Surrogate-model predictions

ferroelectric orthorhombic HfO2, C at an interstitial site paired with In substituting for Hf at nearest-neighbour distance by surrogate HSE06 → binding energy (positive if they attract) (In_Hf(-1) + C_i(-2) + 2 e⁻ → In_Hf–C_i(-5)) 0.29 eV